crystal	space group	functional	states at the Fermi level [per eV per atom]
LiPaPd₆	P4/mmm	ML-r²SCAN	0.42
CaIr₂Au₄Ga₂	C2/m	ML-r²SCAN	0.36
PtAgGe	P4/nmm	ML-r²SCAN	0.33
La₂Y₂Cu₈Pd₅	P6₃mc	ML-r²SCAN	0.45
LaCa₂Zn₂	I4/mmm	ML-r²SCAN	0.8
Ba8MgIn28Cu3	R3m	ML-r²SCAN	0.38
Y₂AgIn₂	P4/mbm	ML-r²SCAN	0.63
MgIrZn	P4mm	ML-r²SCAN	0.31
PaCuGe	Pnma	ML-r²SCAN	0.47
Co6Cu3NiAg2	Pmmm	ML-r²SCAN	0.56
Ba2YPd3Al4	Amm2	ML-r²SCAN	0.60
IrO₃F	P1̄	ML-r2SCAN+rVV10	0.34
Mn₅Ga₈Co₂	Pmmm	ML-r²SCAN	0.40
Mg₄Be₃FeSn₃Au₄	Amm2	ML-r²SCAN	0.29
CoGe7	R-3m	ML-r²SCAN	0.19
LaAg₄In	F4̄3m	ML-r²SCAN	0.052
Sc₂₄MnNi₃Ge₈	P3̄m1	ML-r²SCAN	0.59
Sc2CuAl9	Immm	ML-r²SCAN	0.35
YIrCu₄	F4̄3m	ML-r²SCAN	0.66
BaCuSn₅	P4/mmm	ML-r²SCAN	0.46
La5P5Ir3O5	I4/mcm	ML-r²SCAN	0.19
CaBi₂N	P4mm	ML-r2SCAN+rVV10	0.25
Ti₅NbAu₆	Cmmm	ML-r²SCAN	0.68
ordered Zn₂.₅Cd₂.₅SnSb₆	P2/m	ML-r²SCAN	0.11